formula	symmetry	method	plasma frequency [eV]
La3Y2Mg	P4/mmm, No. 123	ML-r²SCAN	2.72
RhF3Al4	R3, No. 146	ML-r²SCAN	1.34
Ag5AlGa2	Fmm2, No. 42	ML-r²SCAN	6.97
GdAl3C3	P63/mmc, No. 194	ML-r²SCAN	0.84
Ca2IrNi3Sn4	P-4m2, No. 115	ML-r²SCAN	4.20
SrCaMn7Al7Pd10	P4/mmm	ML-r²SCAN	3.48
Sr2Si7Ga	P-1, No. 2	ML-r²SCAN	4.04
Y3Mg3PdSi2	P-62m, No. 189	ML-r²SCAN	2.43
TaPd2Sb6	C2/m	ML-r²SCAN	2.91
HfAl3Zn8Ga4Ir3	P63/mmc, No. 194	ML-r²SCAN	3.30
CaYZn3Rh4Pb2	I-42m, No. 121	ML-r²SCAN	3.37
Mg6Mn5Ge9W60	P2/m, No. 10	ML-r²SCAN	2.72
ScAu4	I4/m, No. 87	ML-r²SCAN	4.66
Ca6Mg4Ga7Ni9	P2/m, No. 10	ML-r²SCAN	3.12
Hf3Nb3Al2	R32	ML-r²SCAN	3.41
Y8Si3PTe4	R-3m, No. 166	ML-r2SCAN+rVV10	2.80